Formula	Method	Remark	per-atom formation energy [eV per atom]
amorphous zirconium zinc titanium oxide (Zr0.85Zn0.08Ti0.07O1.92)	ML-r2SCAN+rVV10	a learned potential made the glass	-3.5
a-Zr-Si-C (27 at.% Si and 19 at.% C, balance Zr, 2.308 g/cm3)	ML-r2SCAN+rVV10	a learned potential made the glass	-0.5